ML estimates (not first-principles results).

Task: estimate the ML-r²SCAN+rVV10 result for tetragonal calcium selenogallate in P4/nbm.
Answer: hole effective mass m$_p$* 0.76 m_0

Task: estimate the ML-r²SCAN+rVV10 with HSE06 band edges result for P63/mmc V2AlC(0001) on F-43m BN(110) (remark: this method failed a lab check).
Answer: electron injection barrier 3.10 eV

Task: estimate the ML-r²SCAN with HSE06 band edges result for ZrGa/O-terminated diamond(001) (remark: this method failed a lab check).
Answer: electron injection barrier 3.30 eV

Q: What does ML-r²SCAN+rVV10 give for a MgAg(100)/NaCl(100) stack (remark: this method failed a lab check)?
A: The W$_{sep}$ is 0.34 J/m^2.

Q: What does ML-r²SCAN give for orthorhombic Sc$_2$RhSiIn$_4$ in Amm2?
A: The unscreened plasma frequency is 3.34 eV.

Q: What does ML-r²SCAN give for orthorhombic Hf$_2$Ni in Pnma?
A: The G is 41.4 GPa.

Task: estimate the ML-r²SCAN+U and HSE06 result for hexagonal RhLaO$_3$ in P6$_3$/mmc.
Answer: total (electronic + ionic) dielectric constant 21.9

Task: estimate the ML-r²SCAN result for tetragonal Ba$_2$SrZr$_2$O$_7$ in I4/mmm.
Answer: total (electronic + ionic) dielectric constant 51.2